ML-r²SCAN with HSE06 band edges gives interstitial Al in monoclinic monocalcium aluminate (P2_1) (in the growth that favours it most) (remark: further charges may be stable) a defect formation enthalpy with the Fermi energy at midgap of -0.71 eV.
an ML model of the study of a defect (r²SCAN, against HSE06's band edges, with one trapped carrier's self-interaction removed) gives H at an interstitial site in orthorhombic Sn2B2O7 (Pnma) (remark: further charges may be stable) a defect formation energy at mid-gap under the most favorable growth conditions of -0.08 eV.